# Predictions of a model fitted to DFT for possibly hypothetical materials (not calculations)

formula	space group	functional	estimated VBM–CBM gap [eV]
Mg1 Pb4 Sb3 Te11	R3m	ML-hybrid DFT (HSE06)	0.00
N2 O3 Zr3	Cm	ML-hybrid DFT (HSE06)	4.08
Ca1 O3 Re1	Pnma	ML-hybrid DFT (HSE06)	2.46
Ba2 Cu4 O11 Sr2	Cmmm	ML-hybrid DFT (HSE06)	0.00
Ag5 Cd3 Cl23 Cs1 In3 Sn3	Pmna	ML-hybrid DFT (HSE06)	2.92
CsAg	Fm-3m	ML-hybrid DFT (HSE06)	1.36
Pd1 S3 Si1	Pbam	ML-hybrid DFT (HSE06)	2.34
Ba4 Ni1 O8 V1	Cmmm	ML-hybrid DFT (HSE06)	1.87
SrV8O18	P2/c	ML-hybrid DFT (HSE06)	1.92
Cl4 Fe1 Ge5 H9 N2	P2_1	ML-hybrid DFT (HSE06)	2.57
Sr8Ag8Sb7As	R32	ML-GW (G0W0@HSE06)	0.78
Ba1 Ga2 S6 Sn1	P1	ML-hybrid DFT (HSE06)	3.33